formula; symmetry; method; result
Ti4Ga2CuIr; P6/mmm; ML-r2SCAN; plasma frequency 2.82 eV
NaAl7Ge; P4/nmm; ML-r2SCAN; plasma frequency 6.73 eV
BGe₂Pt₆; Amm2; ML-r2SCAN; plasma frequency 3.96 eV
AgCe₂Pt₂; P4/mbm; ML-r2SCAN; plasma frequency 2.71 eV
Ag₃AlAs₆; P-3m1; ML-r2SCAN; plasma frequency 2.87 eV
Ni15RhZn4; P4/mmm; ML-r2SCAN; plasma frequency 4.41 eV
SrFe5Ge3; P21/m; ML-r2SCAN; plasma frequency 2.93 eV
V7S15; P-1; ML-r2SCAN+rVV10, from the Fermi surface; mean plasma frequency 0.81 eV